Task: estimate the ML-r2SCAN result for amorphous La62Sb38 oxynitride with 34% N (remark: a learned potential made the glass).
Answer: estimated band gap E_g including band-tail states 2.44 eV

Task: estimate the ML-r2SCAN result for Cs2Li14Pb3O14 [Immm].
Answer: m_h* 3.7 m_0

Q: What does ML-RPBE give for a (201)-oriented surface of NiPt5Ga2 [Pbam]?
A: The CO adsorption energy (RPBE) is -1.54 eV.

Task: estimate the ML-r2SCAN+rVV10 result for amorphous Zr74Ti26 oxide (remark: a learned potential made the glass).
Answer: dens. 5.15 g/cc

Task: estimate the ML-r2SCAN+rVV10 result for KBaVSe4 [P2_1/m].
Answer: electron effective mass m* 1.94 m_0

Task: estimate the ML-r2SCAN result for TiO2–Sc2O3–HfO2 glass (68.9 mol% TiO2, 11.1 mol% Sc2O3, 20 mol% HfO2) (remark: a learned potential made the glass).
Answer: DC dielectric constant 26.1

Q: What does ML-HSE06 + SOC give for an InGaN (18.75% In)/AlGaN (68.75% Al) heterostructure on a (0001) ZnO substrate (remark: this method failed a lab check)?
A: The CBO (second layer relative to the first layer) is 1.27 eV.

Task: estimate the ML-r2SCAN+rVV10 result for monolayer WSi2N4 on HfSiS.
Answer: W_ad (unrelaxed) 0.32 J/m²

Task: estimate the ML-r2SCAN+rVV10 result for RuAl(110) on TaN-ended Ta2N(11−21) (ε-Fe2N structure) (remark: this method failed a lab check).
Answer: W_sep 4.37 J/m²

Task: estimate the ML-r2SCAN+rVV10 with HSE06 band edges result for a GdTaO4 (010) [P2/c]/BeTe (110) [F-43m] stack (remark: 4f levels left out).
Answer: VBO (film relative to the substrate) -4.16 eV

Task: estimate the ML-r2SCAN result for SrPtCu10 [Pmmm].
Answer: G-modulus 50 GPa

Q: What does ML-r2SCAN+rVV10 give for AgSc2Te3 [C2/m]?
A: The K_0 is 57 GPa.

Q: What does ML-r2SCAN give for Sr4RhMg [P2_1/m]?
A: The plasma frequency is 2.29 eV.

Task: estimate the ML-r2SCAN+rVV10 result for the Cr (110)/single-layer SnS contact.
Answer: W_ad (unrelaxed) 4.24 J/m²

Q: What does ML-r2SCAN give for a Co3B contact on AlN (000-1)?
A: The interface energy per unit area is 2.84 J/m².

Task: estimate the ML-r2SCAN result for the crystalline Zr3WN4/amorphous HfSiO4 interface, interfacial oxygen 7 nm⁻² (remark: a learned potential made the glass; this method failed a lab check).
Answer: eWF 4.76 eV